Estimates, from a fitted model

For each compound: ML-estimated band-gap energy [electron-volts]; ML-estimated total thermal conductivity [W/(cm K)]; ML-estimated volume per atom [Å³]; ML-estimated melting point [K]
BaS₀.₂₅Te₀.₇₅, 3.1 0.0272 39.8 2000
Ca₆Co(CN₂)₂N₃, 2.1 0.0314 14.90 1500
In₀.₂Sb₁.₈O₅, 3.7 0.067 12.23 1400
Eu₄ZrGe₄Se₁₄, 1.6 0.0081 27.1 1200
BaBi₂Cr₄O₁₀, 1.8 0.0181 12.27 1700
HGaSe₂, 3.0 0.0370 21.2 800
Sn₀.₃Ca₀.₇Se, 1.9 0.0122 26.6 1500
InCuSiSe₄, 1.9 0.0162 24.2 1200